# Learned estimates of DFT results for possibly hypothetical materials (not calculations)

Ba2La3O2F9 (P2_1/c, monoclinic) | ML-r²SCAN (remark: without LO-TO splitting) | maximum zone-center phonon frequency (no LO-TO splitting) 501 cm^-1
Pb2P2F (C2/c, monoclinic) | ML-r²SCAN (remark: without LO-TO splitting) | maximum zone-center phonon frequency (no LO-TO splitting) 419 cm^-1
Ba3TeO5Cl2 (Cmcm, orthorhombic) | ML-r²SCAN (remark: without LO-TO splitting) | maximum zone-center phonon frequency (no LO-TO splitting) 791 cm^-1
AgPtF5 (C2/c, monoclinic) | ML-r²SCAN (remark: without LO-TO splitting) | maximum zone-center phonon frequency (no LO-TO splitting) 599 cm^-1
MnFe2ZnC (P4/mmm) | ML-r²SCAN (remark: without LO-TO splitting) | maximum zone-center phonon frequency (no LO-TO splitting) 688 cm^-1
magnesium pyrovanadate (P-3, trigonal) | ML-r²SCAN (remark: without LO-TO splitting) | maximum zone-center phonon frequency (no LO-TO splitting) 971 cm^-1
BaCu2Sb2 (P4/nmm, tetragonal) | ML-r²SCAN (remark: without LO-TO splitting) | maximum zone-center phonon frequency (no LO-TO splitting) 175 cm^-1
Mo5As4 (I4/m, tetragonal) | ML-r²SCAN (remark: without LO-TO splitting) | maximum zone-center phonon frequency (no LO-TO splitting) 313 cm^-1
CrFeO4 (Imma, orthorhombic) | ML-r2SCAN+U (remark: without LO-TO splitting) | maximum zone-center phonon frequency (no LO-TO splitting) 861 cm^-1
Pd5AuAl (P4/mmm, tetragonal) | ML-r²SCAN (remark: without LO-TO splitting) | maximum zone-center phonon frequency (no LO-TO splitting) 295 cm^-1
Ca5Ge2Po2 (Cmce, orthorhombic) | ML-r²SCAN (remark: without LO-TO splitting) | maximum zone-center phonon frequency (no LO-TO splitting) 248 cm^-1
TiGeSb (Cmcm) | ML-r²SCAN (remark: without LO-TO splitting) | maximum zone-center phonon frequency (no LO-TO splitting) 268 cm^-1
lead aluminate (Ama2, orthorhombic) | ML-r2SCANh (remark: without LO-TO splitting) | maximum zone-center phonon frequency (no LO-TO splitting) 926 cm^-1
TlCrMo3W2O17 (Pnma, orthorhombic) | ML-r2SCAN+U (remark: without LO-TO splitting) | maximum zone-center phonon frequency (no LO-TO splitting) 1049 cm^-1
LaAgGeSe3 (P2_1/m, monoclinic) | ML-r2SCAN+rVV10 (remark: without LO-TO splitting) | maximum zone-center phonon frequency (no LO-TO splitting) 188 cm^-1
SrCaLu2O5 (Cmcm, orthorhombic) | ML-PBEsol+U (remark: without LO-TO splitting) | maximum zone-center phonon frequency (no LO-TO splitting) 628 cm^-1
CdBeSe2 (P-4m2) | ML-r²SCAN (remark: without LO-TO splitting) | maximum zone-center phonon frequency (no LO-TO splitting) 482 cm^-1
K5Te3 (I4/m, tetragonal) | ML-HSEsol (remark: without LO-TO splitting) | maximum zone-center phonon frequency (no LO-TO splitting) 178 cm^-1
W3NiTi2O9 (P3c1) | ML-r²SCAN (remark: without LO-TO splitting) | maximum zone-center phonon frequency (no LO-TO splitting) 724 cm^-1
CdMn7In16O32 (Cm, monoclinic) | ML-r2SCAN+U (remark: without LO-TO splitting) | maximum zone-center phonon frequency (no LO-TO splitting) 626 cm^-1
MoC (Fm-3m) | ML-r²SCAN (remark: without LO-TO splitting) | maximum zone-center phonon frequency (no LO-TO splitting) 358 cm^-1
Mg2ScCu3O9 (P-1, triclinic) | ML-r²SCAN (remark: without LO-TO splitting) | maximum zone-center phonon frequency (no LO-TO splitting) 803 cm^-1
NaLiNi(PO4)F (P2_1/c, monoclinic) | ML-r2SCAN+U (remark: without LO-TO splitting) | maximum zone-center phonon frequency (no LO-TO splitting) 1123 cm^-1
Pb2HgO2Br2 (C2/m, monoclinic) | ML-r2SCAN+rVV10 (remark: without LO-TO splitting) | maximum zone-center phonon frequency (no LO-TO splitting) 559 cm^-1
PdP2Te6 (P1, triclinic) | ML-r2SCAN+rVV10 (remark: without LO-TO splitting) | maximum zone-center phonon frequency (no LO-TO splitting) 398 cm^-1
AgSbO2(OH)2 (P2_1/c, monoclinic) | ML-r²SCAN (remark: without LO-TO splitting) | maximum zone-center phonon frequency (no LO-TO splitting) 3007 cm^-1
YAlRuO6 (P42nm) | ML-r²SCAN (remark: without LO-TO splitting) | maximum zone-center phonon frequency (no LO-TO splitting) 777 cm^-1
RbSF5 (Pnma) | ML-r2SCAN+rVV10 (remark: without LO-TO splitting) | maximum zone-center phonon frequency (no LO-TO splitting) 785 cm^-1
ErAuSn (F-43m, cubic) | ML-r²SCAN (remark: without LO-TO splitting) | maximum zone-center phonon frequency (no LO-TO splitting) 140 cm^-1
BaCo2(AsS4)2 (Fm-3m, cubic) | ML-r2SCAN+U (remark: without LO-TO splitting) | maximum zone-center phonon frequency (no LO-TO splitting) 428 cm^-1
Rb2WCl6 (C2/m, monoclinic) | ML-r2SCAN+U+rVV10 (remark: without LO-TO splitting) | maximum zone-center phonon frequency (no LO-TO splitting) 335 cm^-1
Sr3B2H2O5 (Immm, orthorhombic) | ML-r²SCAN (remark: without LO-TO splitting) | maximum zone-center phonon frequency (no LO-TO splitting) 1855 cm^-1